amorphous SiO2/HfO2 with a mixed-oxide dipole layer (75% Yb, 25% Sm) by ML-DFT (r2SCAN) (remark: a learned potential made the glass; this method failed a lab check; the HfO2 is largely crystalline) -> ΔVth -0.32 V
amorphous Sn42In34Al24 oxide by ML-r2SCAN+rVV10 (remark: a learned potential made the glass) -> elastic modulus 126 GPa
triclinic Bi2OF4 (P-1) by ML-r2SCAN+rVV10 -> electron effective mass 1.3 mₑ
dolomite-type CaSn(BO3)2, vacant O site (Va_{O}), optimal growth conditions for forming the defect by ML-r2SCAN with HSE06 band edges (remark: further charges may be stable) -> formation energy with the Fermi level at midgap 2.3 eV